# Neural-network predictions for known or invented materials (not simulated directly)

ML-r²SCAN+rVV10 run on As3CdGeIn (Cm, No. 8), (310) face finished: surface energy = 0.69 J/m²
ML-HSE06 on a learned potential's paths run on AsFeP (Pmn21, No. 31), V(Fe) migration, ion charge: 3, path: the easiest finished: migration barrier = 2.68 eV
ML-r²SCAN+rVV10 run on GeNbSe6 (C2/m) finished: estimated band gap = 0.00 eV
ML-r²SCAN run on HfHg3O24Si2V6 (P-1, No. 2) finished: estimated band gap = 2.66 eV